Learned estimates of DFT results for real and hypothetical materials (not simulated directly).

According to ML-r2SCAN, Br in an hcp Co matrix (T = 750 K) has a free energy of segregation to grain boundaries of -1.09 eV.
At the ML-r2SCAN level, fluorine in silver at 600 K shows a free energy of segregation to grain boundaries of -0.61 eV.
At the ML-r2SCAN level, ruthenium in palladium at 450 K shows a free energy of segregation to grain boundaries of -0.17 eV.
According to ML-r2SCAN, Ge in Co at 650 K has a free energy of segregation to grain boundaries of -0.32 eV.
According to ML-r2SCAN, germanium in nickel at 550 K has a free energy of segregation to grain boundaries of -0.38 eV.
According to ML-r2SCAN, lead in ruthenium at 550 K has a free energy of segregation to grain boundaries of -1.02 eV.
At the ML-r2SCAN level, Tl in Ru at 600 K shows a free energy of segregation to grain boundaries of -0.96 eV.
At the ML-r2SCAN level, titanium in platinum at 800 K shows a free energy of segregation to grain boundaries of 0.03 eV.
According to ML-r2SCAN, bromine in titanium at 550 K has a free energy of segregation to grain boundaries of -0.55 eV.
At the ML-r2SCAN level, zirconium in tantalum at 650 K shows a free energy of segregation to grain boundaries of -0.53 eV.
According to ML-r2SCAN, B in Ru at 400 K has a free energy of segregation to grain boundaries of -1.69 eV.
At the ML-r2SCAN level, Fe in Co at 750 K shows a free energy of segregation to grain boundaries of -0.15 eV.
According to ML-r2SCAN, Ba in Cu at 750 K has a free energy of segregation to grain boundaries of -2.28 eV.
At the ML-r2SCAN level, Cl in an hcp Co matrix (T = 750 K) shows a free energy of segregation to grain boundaries of -1.10 eV.
At the ML-r2SCAN level, potassium in silver at 650 K shows a free energy of segregation to grain boundaries of -0.81 eV.
According to ML-r2SCAN, ruthenium in iridium at 750 K has a free energy of segregation to grain boundaries of -0.07 eV.